A fitted model's guesses for known or invented materials.

ML-hybrid DFT (HSE06) run on monoclinic RbCd4V3O12 (Cc) finished: estimated band gap = 4.30 eV
ML-DD-RSH-CAM with spin-orbit coupling run on monoclinic polonium(IV) oxide (PoO2) (P2_1/c) finished: estimated band gap = 3.24 eV
ML-DD-r²SCANH run on tetragonal aluminium orthovanadate (AlVO4) (P4_2/mnm) finished: estimated band gap = 3.10 eV
ML-GW (G0W0@r²SCAN) run on trigonal KAg3Cd(CN)6 (P312) finished: estimated band gap = 4.88 eV
ML-hybrid DFT (HSE06) run on cubic Pr3Ni3Pd4 (I-43d) (remark: 4f levels left out) finished: estimated band gap = 0.00 eV
ML-evGW0 run on monoclinic Pd2V2O7 (C2/c) finished: estimated band gap = 2.37 eV
ML-hybrid DFT (HSE06) run on monoclinic Zn2Ag3HgAu3I12 (P2_1/c) finished: estimated band gap = 2.40 eV
ML-hybrid DFT (HSE06) run on hexagonal hafnium vanadate (HfV2O7) (P6_3/m) finished: estimated band gap = 4.40 eV
ML-hybrid DFT (HSE06) run on tetragonal BaAg2GeSe4 (I-42m) finished: estimated band gap = 0.85 eV
ML-HSE06+D3 run on LiY2Zn4GaSe9 (Cc) finished: estimated band gap = 2.39 eV
ML-hybrid DFT (HSE06) run on monoclinic FePtInO5 (Cc) finished: estimated band gap = 2.67 eV
ML-hybrid DFT (HSE06) run on In2GaSb3 (Cmm2) finished: estimated band gap = 0.43 eV